These calculated values have been blurred a little, so none is exact

monoclinic hafnia, (Si_Hf + La_Hf) complex by approximate hybrid DFT (HSE06) (remark: the host may rearrange around La_Hf–Si_Hf(+2)) -> (+2/0) defect level above the top of the valence band -0.12 eV